- Ag$_{5}$SrP$_{3}$ (Cmcm): ML-DFT (r2SCAN) CIE L* 68
- Sc4Ag3Ga (R-3m): ML-DFT (r2SCAN) CIE L* 71
- Sn$_{3}$IrCu$_{2}$Sc$_{3}$ (P-62m): ML-DFT (r2SCAN) CIE L* 75
- Sr5Cu12Si10Ir8 (P-3m1): ML-DFT (r2SCAN) CIE L* 75
- Al$_{4}$RhCe (I4/mmm): ML-DFT (r2SCAN) CIE L* 78
- Cu$_{9}$Fe$_{3}$In$_{4}$Mg$_{8}$Ge$_{16}$ (Pnma): ML-DFT (r2SCAN) CIE L* 81
- LaY$_{4}$Sr (P4/mmm): ML-DFT (r2SCAN) CIE L* 78
- Au$_{3}$AgZn (Immm): ML-DFT (r2SCAN) CIE L* 91
- Co$_{2}$ScSi (Imm2): ML-DFT (r2SCAN) CIE L* 77
- YLa$_{4}$Ge$_{4}$PSe$_{8}$ (P-3m1): ML-r²SCAN+rVV10 CIE L* 65
- Pd$_{5}$Ga$_{4}$Sc$_{2}$Hf$_{2}$ (P6$_{3}$/mcm): ML-DFT (r2SCAN) CIE L* 75
- SnGaBi$_{2}$Te$_{6}$ (P3m1): ML-r²SCAN+rVV10 CIE L* 78
- AlSnPt$_{4}$ (F-43m): ML-DFT (r2SCAN) CIE L* 81
- BaZn2GeSi (I4mm): ML-DFT (r2SCAN) CIE L* 77
- HfPt$_{2}$InCa (I-4m2): ML-DFT (r2SCAN) CIE L* 72
- InY$_{2}$Ca$_{3}$ (P3m1): ML-DFT (r2SCAN) CIE L* 78
- Zn$_{7}$Sn$_{4}$Ca$_{3}$ (C2/m): ML-DFT (r2SCAN) CIE L* 82
- Ga$_{4}$Mg$_{7}$Ba$_{3}$ (C2/m): ML-DFT (r2SCAN) CIE L* 80
- La$_{2}$YSi$_{4}$Zr$_{3}$ (P-4m2): ML-DFT (r2SCAN) CIE L* 75
- Rh$_{6}$Ag$_{19}$Sc$_{14}$ (Pmma): ML-DFT (r2SCAN) CIE L* 76
- La2Rh3InSn4 (P-4m2): ML-DFT (r2SCAN) CIE L* 74
- Sc5Ta (Amm2): ML-DFT (r2SCAN) CIE L* 79
- Ni$_{4}$CdCa (F-43m): ML-DFT (r2SCAN) CIE L* 83
- AlIr$_{2}$Ca$_{2}$ (Immm): ML-DFT (r2SCAN) CIE L* 73